Surrogate-model predictions

According to surrogate HSE06, Zr on Mg's site next to interstitial Ni in MgO (Fm-3m) has an association energy (EF = Ev + Eg/2, energy released on pairing) of -0.57 eV. At the ML-estimated HSE06 level, a pair made of a substitutional beryllium impurity and a substitutional tin impurity (Be_Si–Sn_Si) in Si shows an association energy (Be_Si^{2-} + Sn_Si^{0} -> (Be_Si-Sn_Si)^{2-}, energy released on pairing) of 0.07 eV. According to ML-predicted HSE06, a pair made of a substitutional boron impurity and a nitrogen interstitial defect (B_C–N_i) in diamond (C) has an association energy (B_C^{-} + N_i^{+} + h⁺ -> (B_C-N_i)^{+}, energy released on pairing) of 2.15 eV. According to ML-estimated HSE06, a pair made of an indium-on-silicon substitution and silicon on the hafnium site (In_Si–Si_Hf) in zircon-type HfSiO4 has an association energy (neutral defects, energy released on pairing) of 1.32 eV. According to ML-estimated HSE06, a pair made of a beryllium-on-gallium substitution and a zirconium-on-gallium substitution (Be_Ga–Zr_Ga) in GaP has an association energy (Be_Ga^{-} + Zr_Ga^{+} -> (Be_Ga-Zr_Ga)^{0}, energy released on pairing) of 0.44 eV. At the ML-predicted HSE06 level, a pair made of a boron-on-hafnium substitution and a copper interstitial defect (B_Hf–Cu_i) in monoclinic HfO2 (#14) shows an association energy (B_Hf^{-} + Cu_i^{2+} -> (B_Hf-Cu_i)^{+}, energy released on pairing) of 2.1 eV. At the ML-HSE06 level, N on S's site next to Y on Mo's site in 2H-MoS2 (P63/mmc) shows an association energy (neutral defects, energy released on pairing) of 0.78 eV. According to ML-HSE06, a pair made of a selenium-on-oxygen substitution and a zinc-on-tin substitution (Se_O–Zn_Sn) in rutile SnO2 (#136) has an association energy (Se_O^{4+} + Zn_Sn^{0} -> (Se_O-Zn_Sn)^{4+}, energy released on pairing) of 4.07 eV.